Estimates, from a fitted model

ML-estimated phonon thermal conductivity [W m⁻¹ K⁻¹]:
NdCu₁.₀₆As₁.₅Si₀.₅ = 3.44
CsGa₂Co₃ intermetallic = 3.32
Eu3InAs3 = 1.26
ScB₂Se₂ = 14.1
lithium calcium arsenide Li₄CaAs₂ = 2.81
TaAlOs₂ intermetallic = 14.2
manganese tin sulfide Mn₀.₉₆Sn₀.₀₄S = 3.30
sodium tin mercury telluride Na₂SnHgTe₄ = 0.331
MgTi(RuSb)₂ = 3.03
Sr₀.₈₉Fe₄Sb₁₁.₉₇As₀.₀₅ [Im3̄] = 1.67
Zr2GaNi2As = 6.2
Eu3In2As4 = 1.55
zirconium cobalt iridium antimonide ZrCo₀.₅₇Ir₀.₄₃Sb = 10.0
silver copper indium telluride Ag₀.₅Cu₀.₅InTe₂ = 2.01
Ba₂GeTe₂S₂ = 0.70
cesium indium phosphide Cs₇In₃P₆ = 0.77
praseodymium zinc antimonide PrZn₃Sb₃ = 1.78
gallium aluminum antimonide Ga₃AlSb₄ = 19.9
Rb₃AsSe₃ [P2₁3] = 0.459
barium silver selenide BaAg₂Se₂ = 0.81
zinc cadmium phosphide Zn₁.₃Cd₁.₇P₂ = 1.51
NbAlFe2 = 22.0
Mg3Sb1.42Bi0.58 = 0.83
Sm₃Te₂Se = 3.28